These calculated values have been blurred a little, so none is exact

β-Ga2O3, Li_Ga-Ti_Ga complex / approximate HSE06 / fixed-charge binding energy for Li_Ga(+1) + Ti_Ga(+1) → Li_Ga–Ti_Ga(+2) -0.25 eV
HfZrO4 (Pc), single La atom replacing Zr adjacent to the O monovacancy, an ordered alloy / approximate HSE06 / binding energy (attraction positive) for La_Zr(-1) + v_O(+1) → La_Zr–v_O(0) 1.14 eV
m-HfO2, interstitial F and an interstitial H atom on neighbouring sites / approximate HSE06 (remark: F_i–H_i can rearrange into a lower defect) / energy of the +1/0 transition above the valence band top 1.05 eV
bixbyite Sc2O3, +5 state of mobile interstitial Ta / approximate r2SCAN (remark: r2SCAN's barrier changed by -0.33 eV from the smaller supercell to the larger, so it may not be converged in the cell's size) / long-range migration barrier (in all three dimensions) 3.53 eV
SnO2 (P42/mnm), diffusing P interstitials in charge state +5, rutile / approximate r2SCAN (remark: r2SCAN's barrier changed by +0.60 eV from the smaller supercell to the larger, so it may not be converged in the cell's size) / kinetic barrier to long-range diffusion (along [0 0 1]) 1.22 eV
α-quartz SiO2, Sn on Si's site next to a vacancy of Si / approximate HSE06 (remark: Sn_Si–v_Si(-1) can rearrange into a lower defect; Sn_Si–v_Si can rearrange into a lower defect) / fixed-charge binding energy (q = -1) 2.83 eV
wurtzite AlN, complex of Ge substituting for Al and a N vacancy / approximate HSE06 / energy lowering upon pairing, Ge_Al(-1) + v_N(-1) → Ge_Al–v_N(-2) 2.52 eV
diamond cubic Si (Fd-3m), Sb atom occupying a Si site paired with a vacant Si site / approximate HSE06 / transition level below conduction band (-1/-2) 0.2 eV
α-Al2O3, H atom at an interstitial site beside Y replacing an Al atom / approximate HSE06 / energy gain upon Y_Al(0) + H_i(-1) → Y_Al–H_i(-1) 0.75 eV
CaF2 (Fm-3m), missing F atom beside the F vacancy / approximate HSE06 (remark: at or just beyond a band edge in HSE06) / ε(-1/-2) measured down from the conduction band edge 0.05 eV
SrTiO3 (I4/mcm), In migration by the interstitial mechanism, tetragonal, charge +3 / approximate r2SCAN / rate-limiting migration barrier (in all three dimensions) 0.66 eV
4H-SiC, B_C-S_C pair / approximate HSE06 / binding energy of the -1 complex 0.2 eV
β-Si3N4, Mg on Si's site next to a vacancy of N / approximate HSE06 / pair binding energy (Mg_Si(0) + v_N(+1) → Mg_Si–v_N(+1)) 3.37 eV
bulk 2H-WS2, complex of a V_W vacancy and interstitial hydrogen / approximate HSE06 / binding energy (positive if they attract) (Fermi level at the valence band's top) 1.55 eV
Ru (P63/mmc), interstitial H diffusion, hcp / approximate r2SCAN / migration barrier (along [0 0 1]) 0.55 eV
LiTaO3, mobile interstitial Mo, q = +6, rhombohedral / approximate r2SCAN (remark: In r2SCAN the search met a form with two or more host atoms on other elements' sites, 2.7 eV under the path's top; The lowest form's or the saddle's largest moves, in the smaller cell and then in HSE06, add up to over 0.8 Å, so HSE06's value is less sure) / migration barrier (within the (0 0 1) plane) 4.02 eV
h-BN, Al on the B sublattice adjacent to the B vacancy / approximate HSE06 (remark: Al_B–v_B(-2) has rearranged away from the named sites) / E(-1/-2) − E_VBM 2.64 eV
GeO2 (P3121), P migration by the interstitial mechanism, α-quartz, charge +5 / approximate r2SCAN / long-range migration barrier (along [0 0 1]) 2.69 eV
bulk 2H-MoS2, diffusing Ge interstitials [0] / approximate HSE06 (remark: r2SCAN's barrier changed by -0.16 eV from the smaller supercell to the larger, so it may not be converged in the cell's size) / migration barrier (within the (0 0 1) plane) 0.71 eV
wurtzite BeO, Be vacancy paired with a H interstitial / approximate HSE06 / 0/-1 thermodynamic level below the CBM 8.06 eV
cubic CdTe, extra H atom between lattice sites in the first coordination shell of one Na atom in place of a host Cd atom / approximate HSE06 / binding energy with the Fermi level at the conduction band's bottom 0.24 eV
hexagonal La2O3 (P-3m1), Sr_La-V_La complex / approximate HSE06 / reaction energy gain for Sr_La(-1) + v_La(-3) → Sr_La–v_La(-4) -0.3 eV
diamond-cubic carbon, interstitial vanadium diffusion, singly positive / approximate HSE06 / migration barrier in all three dimensions 3.22 eV
wurtzite GaN, interstitial Be atom directly beside Sc at a site normally held by Ga / approximate HSE06 / binding energy for all-neutral constituents 0.77 eV
monoclinic ZrO2, O vacancy / approximate HSE06 (remark: at or just beyond a band edge in HSE06) / thermodynamic -1/-2 level above the valence band 5.77 eV
zinc-blende SiGe, P on Ge's site next to a vacancy of Si, an ordered alloy / approximate HSE06 / energy of the 0/-1 transition above the valence band top 0.3 eV
rock-salt MgO, H_i defect with Ga occupying one Mg site as its nearest neighbour / approximate HSE06 / binding energy (attraction positive) for Ga_Mg(+1) + H_i(+1) → Ga_Mg–H_i(+2) -0.31 eV
InGaZnO4 (P2/m), W on In's site next to Zn on Ga's site, an ordered alloy / approximate HSE06 / binding energy of the 0 complex 0.2 eV
bixbyite Y2O3, nearest-neighbor pair of a vacant yttrium site and nitrogen on the oxygen site / approximate HSE06 (remark: N_O–v_Y(-4) may not be converged) / defect-pair binding energy for N_O(-1) + v_Y(-3) → N_O–v_Y(-4) -1.8 eV
Cu2O (Pn-3m), H atom at an interstitial site / approximate HSE06 (remark: the host may rearrange around H_i(-1)) / 0/-1 level relative to the VBM 1.58 eV
WSe2, interstitial Fe [0], bulk 2H, unpaired electrons: 2 / approximate r2SCAN / energy barrier for diffusion (excluding formation) (within the (0 0 1) plane) 1.51 eV
bixbyite In2O3, nearest-neighbour configuration of N occupying one O site and a single O vacancy / approximate HSE06 / binding energy for all-neutral constituents 2.06 eV